Au3Re on amorphous SiO2; ML-DFT (r2SCAN) (remark: a learned potential made the glass); work of separation W_sep without relaxation 0.1 J/m²
Sr3Sc on amorphous ZrO2; ML-DFT (r2SCAN) (remark: a learned potential made the glass); work of separation W_sep without relaxation 3.5 J/m²